Estimated by a model fitted to DFT

- 4H-SiC (P63mc), Pd on C's site next to Si on C's site: estimated hybrid DFT (HSE06) binding energy (positive if they attract) (between neutral defects) 0.41 eV
- zincblende ZnTe, P_{i} diffusion, q=-1: ML-DFT (r2SCAN) migration barrier 0.67 eV
- cubic diamond (C), Fe-H pair (Fe_{i}–H_{i}): ML-estimated hybrid DFT (HSE06) binding energy (positive if they attract) (Fermi level at mid-gap) 1.93 eV
- w-AlN, La-S pair (La_{Al}–S_{N}): ML-estimated hybrid DFT (HSE06) binding energy (positive if they attract) (La_Al(0) + S_N(0) → La_Al–S_N(0)) 0.23 eV
- 2H-WS2 (P63/mmc), B on W's site next to Zn on W's site: ML-hybrid DFT (HSE06) binding energy (positive if they attract) (B_W(-1) + Zn_W(-2) → B_W–Zn_W(-3)) -0.36 eV
- beta-Ga2O3 (C2/m), Mg on Ga's site next to Nb on Ga's site: estimated hybrid DFT (HSE06) binding energy (positive if they attract) (between neutral defects) 3.33 eV
- zincblende ZnS, Ca-vacancy pair (Ca_{Zn}–V_{Zn}): ML-predicted hybrid DFT (HSE06) binding energy (positive if they attract) (Ca_Zn(0) + v_Zn(0) → Ca_Zn–v_Zn(0)) 0.48 eV
- fluorite CeO2, In-Mo pair (In_{Ce}–Mo_{Ce}): ML-estimated hybrid DFT (HSE06) binding energy (positive if they attract) (In_Ce(-1) + Mo_Ce(0) → In_Ce–Mo_Ce(-1)) 0.23 eV
- zinc-blende SiGe (F-43m), I on Ge's site next to Mg on Si's site, an ordered alloy: surrogate hybrid DFT (HSE06) (remark: shallow levels aren't counted) transition level above valence band (0/-1) 1.01 eV
- baddeleyite (ZrO2), Mn-Ti pair (Mn_{Zr}–Ti_{Zr}): estimated hybrid DFT (HSE06) binding energy (positive if they attract) (Mn_Zr(+2) + Ti_Zr(+1) → Mn_Zr–Ti_Zr(+3)) -0.05 eV
- anatase TiO2 (I41/amd), Hf-Cu pair (Hf_{Ti}–Cu_{i}): ML-hybrid DFT (HSE06) binding energy (positive if they attract) (Fermi level at the conduction band's bottom) -0.05 eV
- monoclinic HfO2 (P21/c), Al on Hf's site next to interstitial Hf: ML-hybrid DFT (HSE06) binding energy (positive if they attract) (Al_Hf(-1) + Hf_i(+4) → Al_Hf–Hf_i(+3)) 2.4 eV